ML-DFT-r2SCAN predicts that amorphous Si0.83Mg0.17O1.012N0.545 (remark: a learned potential made the glass) has a static dielectric constant of 6.60.

ML-DFT-r2SCAN predicts that amorphous Sb33Ge4Se61S2 (remark: a learned potential made the glass) has a static dielectric constant of 24.2.

ML-DFT-r2SCAN predicts that amorphous Al0.54Ti0.33Zr0.13O0.692N0.692 (remark: a learned potential made the glass) has a static dielectric constant of 19.1.

ML-DFT-r2SCAN gives amorphous Sb20Al22Si8Te50 (remark: a learned potential made the glass) a static dielectric constant of 18.3.